Estimated by a model fitted to DFT

crystal & functional & remark & separation work [J m-2] \\
\hline
I4/mmm MoSi2(101) on P63mc BeO(11-20) & ML-r²SCAN+rVV10 & this method failed a lab check: work of separation & 0.5 \\
orthorhombic YGe(001) on top of orthorhombic Pd2B(101) & ML-r²SCAN+rVV10 & - & 2.5 \\
TiSi2(021) (Cmcm) on top of tetragonal CuBSe2(101) & ML-r²SCAN+rVV10 & this method failed a lab check: work of separation & 1.6 \\
fcc Cu(100) on top of A15 Nb3Au(100) & ML-r²SCAN+rVV10 & - & 3.9 \\